Learned estimates of DFT results (not simulated directly).

## tetragonal Ca2NiZn3Ge4 (space group P-4m2, tetragonal)
ML-r2SCAN meta-GGA results
absorptive part ε2 of the interband dielectric function averaged from 800 to 2500 nm: 29.3